A fitted model's guesses for known or invented materials.

[ML-r2SCAN with HSE06's shift] glassy SiBON (35.7 at.% Si, 6.3 at.% B, 12.2 at.% O and 45.8 at.% N) (remark: a learned potential made the glass; this method failed a lab check): estimated Tauc gap = 4.60 eV
[ML-r2SCAN+rVV10] NbSeS bilayer (remark: this method failed a lab check): work of separation = 0.370 J/m²
[ML-r2SCAN with HSE06's shift] amorphous W51Si43B6 oxynitride with 15% N (remark: a learned potential made the glass; this method failed a lab check): estimated Tauc gap = 3.77 eV
[ML-r2SCAN+rVV10 with HSE06 band edges] Pm-3m NiAl(110) on Fddd Sc2Se3(001) (remark: this method failed a lab check): electron barrier = 0.25 eV
[ML-r2SCAN with hybrid band edges] ScSmO3/InGaAs2 interface (remark: a learned potential made the glass; this method failed a lab check; 4f levels left out): electron barrier = 2.68 eV
[ML-r²SCAN] monoclinic Sc6Al2Co7Pd5 in C2/c: formation energy = -0.53 eV/atom
[an ML model of a learned potential] amorphous Sb69Sc31 oxide: density = 4.31 g/cm³
[ML-r²SCAN] monoclinic MgAl7Nb8O31Cl in Pm: formation energy = -3.01 eV/atom
[an ML model of the study of adsorption in HSE06 (starting from r2SCAN's structures)] monoclinic ScFeSn2O7 in P2/m, (1 0 -1) facet: adsorption energy of H by HSE06 = -1.26 eV
[ML-r2SCAN+rVV10] glassy Se-In-Ag (34 at.% In and 22 at.% Ag, balance Se) (remark: a learned potential made the glass): Young's modulus = 39.8 GPa
[ML-r²SCAN] trigonal In2AgAu4Zn in P3m1: bulk modulus = 101 GPa
[ML-r²SCAN] TiPd3Au in P-1: bulk modulus = 178 GPa
[ML-r2SCAN+rVV10 with HSE06 band edges] tetragonal BeSnSb2 in I-42d, Sb vacancy, in the growth that favours it most (remark: further charges may be stable): formation energy with Fermi level in mid gap = 1.67 eV
[ML-r2SCAN+rVV10 with HSE06 band edges] CuZn(110) on LiGaO2(100) (β-NaFeO2 structure): electron barrier = 1.79 eV
[ML-r2SCAN with HSE06 band edges] CuHg2InS4 in Pmn21, Li on Hg's site (remark: further charges may be stable): transition level above valence band (0/-1) = 0.02 eV
[ML-r2SCAN+rVV10 with HSE06 band edges] monolayer ZrNCl on RhTe2 (remark: this method failed a lab check): electron barrier = 0.50 eV
[ML-r²SCAN] orthorhombic La2Y3Mg2 in Cmmm: shear modulus = 20.5 GPa
[ML-r2SCANh] orthorhombic Nd12Sc3BiS6O18 in Cmc21: static dielectric constant = 22.3
[ML-HSE06, on the structure from r2SCAN] La3BiO6 in P21/c: electronic permittivity in HSE06 = 4.47
[ML-r2SCAN and HSE06] orthorhombic Ga3ScS6 in Cmmm: electronic permittivity = 5.83
[ML-r2SCAN+rVV10] triclinic ordered CdTe0.375Se0.375S0.25 in P-1, at 300 K: isotopically pure lattice thermal conductivity = 2.16 W/(m K)
[ML-HSE] Cu2HgSiTe2S2 in C2, P on Si's site (remark: further charges may be stable): transition level above valence band (+1/0) = 0.97 eV
[ML-HSE06, on the structure from r2SCAN+U] LiY3Cu3MoO8 in Pnma: electronic permittivity = 4.81
[ML-HSE] triclinic ordered CaSn0.5Si0.5O2Br in P-1: estimated band gap = 4.61 eV
[ML-r²SCAN] SrIrGaSn2 in P4/nmm, (100) surface: surface energy = 0.82 J/m2
[ML-HSE06 + spin-orbit coupling] MgSe0.625Te0.375/CdS0.125Se0.875 on In0.25Al0.75As(001) (remark: this method failed a lab check): electron barrier from the first layer into the second = -1.33 eV
[ML-HSE06 + spin-orbit coupling] In0.0625Al0.375Ga0.5625As/In0.0625Al0.3125Ga0.625P on GaAs(001) (remark: this method failed a lab check): electron barrier from the first layer into the second = -0.26 eV
[ML-r²SCAN] monoclinic Hg(LuF4)2 in C2/m: electronic permittivity = 2.72
[ML-r2SCAN with HSE06 band edges] tetragonal ordered Al1.5Ga2.5CuAg3Te8 in I4/mmm, Ga-on-Ag antisite defect (remark: further charges may be stable): transition level above valence band (+1/0) = 0.66 eV
[ML-HSE] orthorhombic Cu3NbO2S2 in Cmm2, H substitutional on S (remark: further charges may be stable): transition level above valence band (0/-1) = 1.82 eV
[ML-r²SCAN] largely disordered Zn3Zr on top of HfO2, with 2 O/nm² at the interface (remark: a learned potential made the glass; this method failed a lab check): effective work function = 3.84 eV
[ML-r2SCAN+rVV10 with HSE06 band edges] orthorhombic GeS (germanium(II) sulfide) in Pnma, Nb substitutional on Ge, in the growth that favours it most (remark: further charges may be stable): formation energy with Fermi level in mid gap = 2.37 eV